- glassy (SiO2)0.795(La2O3)0.133(Y2O3)0.072: ML-r2SCAN (remark: a learned potential made the glass) formation energy -3.2 eV/atom
- monolayer WSSe (S side down) on Cu(111): ML-r²SCAN+rVV10 unrelaxed work of separation 0.8 J/m²
- Ca impurity in Pd at T = 600 K: ML-r2SCAN free energy of segregation to grain boundaries -0.6 eV
- cubic BaO(100) grown on orthorhombic Sb2Se3(100), lattice match 2: ML-r²SCAN+rVV10 with HSE06 band edges valence offset (film less substrate) 0.4 eV
- U2MnB7Sb4Mo in P4/nmm: ML-r2SCAN energy of formation -0.3 eV/atom
- Ca6Al4Zn3Pd6Rh in #63, (001) facet: ML-r2SCAN work function 3.3 eV
- PdTe on an AlGaAs2(001) substrate: ML-r2SCAN interface energy 0.6 J/m²
- AlCr3(BO3)4 in #155: ML-r²SCAN+U energy of formation -2.7 eV/atom
- NaAg2AsS4 in I-42m: ML-r²SCAN, without spin-orbit coupling, over all directions mean electron mass 0.3 m_e
- Ga3Se4 in Amm2, (140) surface: ML-r2SCAN surface energy 0.3 J/m2
- P63/mmc Cr2AlC(0001) on R-3c LaCuO3(10-14): ML-r²SCAN+rVV10 (remark: this method failed a lab check) work of separation 5.3 J/m²
- Sr6NTe2 in #164: ML-HSE06 estimated band gap 0.0 eV
- Al3Sc(111)/KBr(001): ML-r²SCAN+rVV10 with HSE06 band edges electron barrier 2.3 eV
- Pt4SnGe6P6 in #148: ML-PBEsol bulk modulus 132 GPa
- Cu2CdSiSe4 in Pmn21, (010) surface, from the bulk band edges: ML-HSE06 ionization energy 5.5 eV
- Pt3Ga on a ZnO(10-10) substrate: ML-r2SCAN interface energy 1.1 J/m²